Estimates for ideal, clean interfaces

surrogate r²SCAN+rVV10 gives P63/mmc Tc(0001) on Pm-3n Mo3Ge(100) a W_sep of 4.45 J/m2.
surrogate r²SCAN+rVV10 predicts that the tetragonal BaO2(001)/orthorhombic BaSiN2(010) interface has a W_sep of 0.57 J/m2.
surrogate r²SCAN+rVV10 predicts that the orthorhombic YAlO3(100)/cubic Y2O3(110) interface has a W_sep of 1.95 J/m2.
surrogate r²SCAN+rVV10 gives La(001) bonded to Al2O3(100) (β-gallia type) (remark: this method failed a lab check: a work of adhesion's change between two substrates) a W_sep of 0.59 J/m2.
surrogate r²SCAN+rVV10 predicts that the L12 ThRh3(111)/hexagonal TaS2(0001) interface has a W_sep of 2.38 J/m2.
surrogate r²SCAN+rVV10 predicts that Pm-3m FeRh(110) on C2/c BiVO4(11-1) (remark: this method failed a lab check: work of separation) has a W_sep of 1.56 J/m2.
surrogate r²SCAN+rVV10 gives Pm-3m MgAu(111) on F-43m GaP(111)B (remark: this method failed a lab check: work of separation) a W_sep of 1.84 J/m2.
surrogate r²SCAN+rVV10 gives the cubic TiN(100)/anti-Ruddlesden-Popper Ca4P2O(001) interface (remark: this method failed a lab check: work of separation) a W_sep of 0.78 J/m2.